Surrogate-model predictions

polar orthorhombic HfO2, Ta_Hf-N_i complex; ML-estimated HSE06 (remark: shallow levels aren't counted); -1/-2 thermodynamic level (from VBM) 5.17 eV
ZnSe, C on Se moving with a neighbouring V_Se carrying total charge -2, zinc-blende; estimated HSE06; diffusion barrier 2.35 eV
GaAs (F-43m), Cl_As-V_As pair carrying total charge +3, zinc-blende; ML-estimated HSE06; long-range migration barrier 2.34 eV
Si2N2O (Cmc21), Ca_Si-Ga_N complex; surrogate HSE06; pair binding energy for a Fermi level at the valence band's top 4.58 eV
MgO (Fm-3m), complex of an In_Mg substitution and nitrogen in place of one oxygen atom; ML-HSE06 (remark: shallow levels aren't counted); transition level below conduction band (+1/0) 4.94 eV
bixbyite In2O3, Hf on the In site beside As on the O site; surrogate HSE06; defect-pair binding energy for As_O(+1) + Hf_In(+1) → As_O–Hf_In(+2) -0.22 eV
monoclinic Ga2O3, Li_Ga substitution beside a Cl atom occupying an O site; ML-HSE06; binding energy (positive if they attract) (Fermi level at mid-gap) 1.67 eV
wurtzite ZnO, complex of Cu on the Zn sublattice and the Cu_Zn substitutional defect at nearest-neighbour separation; surrogate HSE06; binding energy (positive if they attract) (between neutral defects) 0.19 eV